Surrogate-model predictions

| compound | space group | system | functional | remark | result |
|---|---|---|---|---|---|
| monoclinic HfO2 | - | Cu–Li defect pair (Cu_i–Li_i) | estimated HSE06 | - | association energy (energy cost of separating the pair) for (Cu_i–Li_i)^{2-} formed from Cu_i^{-} + Li_i^{-} 0.32 eV |
| 3C-SiC | F-43m, No. 216 | B–Mg defect pair (BC–MgC) | ML-estimated HSE06 | shallow levels aren't counted | transition level ε(0/+) measured from the VBM 1.05 eV |
| Si | - | Bi–Cr defect pair (Bi_Si–Cr_i) | ML-predicted HSE06 | - | association energy (energy cost of separating the pair) for Fermi level in the middle of the gap -0.27 eV |
| monoclinic Ga2O3 | - | Nb–Ga defect pair (Nb_Ga–Ga_i) | ML-HSE06 | shallow levels aren't counted | transition level ε(+/3+) measured from the VBM 3.6 eV |